Predictions of a model fitted to DFT (not simulated directly):

Within ML-r2SCAN with HSE06 band edges, a substitutional Mg impurity at the Ga site (MgGa) in Ga2GeO5 [Cmcm, #63] (remark: further charges may be stable) is found to have a (0/-) acceptor level above the valence band of 1.37 eV. the Ta3Cl8 homobilayer was studied in ML-r2SCAN+rVV10 (remark: this method failed a lab check), where its work of separation equals 0.234 J/m^2. thallium in aluminum at 850 K was studied in ML-r²SCAN, where its free energy of solute segregation to grain boundaries equals -0.74 eV. the VZrFeO6(1 1 0) surface [P42nm, #102] (from the bulk band edges) was studied in ML-HSE06, where its ionisation energy equals 7.94 eV. Within ML-r2SCAN with hybrid band edges, a-HoNbO4/Si (remark: a learned potential made the glass; this method failed a lab check; 4f levels left out) is found to have a conduction-band offset ΔEc (barrier for electrons) of 0.65 eV. the W(110)–litharge-structured PbO(001) interface was studied in ML-r2SCAN+rVV10 with HSE06 band edges, where its φBn equals 0.64 eV. CaGe2O5(010) [P-1] grown on AlP(110) [F-43m] was studied in ML-r2SCAN+rVV10 (remark: this method failed a lab check), where its work of separation equals 1.36 J/m^2. FeMg2 [P-62m, #189] was studied in ML-r²SCAN, where its estimated E_gap equals 0.00 eV. VMnMg14O16 [Pmmm, #47] was studied in ML-HSE06, where its estimated E_gap equals 2.94 eV. Within ML-r2SCANh, In2CoS4 [I-4, #82] is found to have an estimated E_gap of 2.42 eV. Within an ML model of a dielectric-dependent hybrid + spin-orbit coupling, the YScO3/AgTa0.75Nb0.25O3 heterojunction on CaGeO3(001) (remark: this method failed a lab check) is found to have a conduction band offset ΔEc (positive if lower in YScO3) of -3.27 eV. BeScMg2SbO7 [I222, #23] was studied in ML-r²SCAN, where its bulk modulus B0 equals 160 GPa. the PdSe homobilayer was studied in ML-r2SCAN+rVV10 (remark: this method failed a lab check), where its work of separation equals 0.573 J/m^2. the NbPt2/Si(111) interface was studied in ML-r²SCAN, where its γ_int equals -0.13 J/m^2. MgSi5 [Fddd, #70] was studied in ML-r2SCAN+rVV10, where its E_f equals 0.09 eV per atom. Within ML-r2SCAN+U, MoCoNi2O6 [Cmmm, #65] is found to have an electron effective mass m* of 2.72 m_0.